{"compound": "Be₃Ta electrode on a-SiO₂", "method": "ML-r2SCAN meta-GGA", "remark": "a learned potential made the glass", "unrelaxed work of separation [J/m²]": 2.27}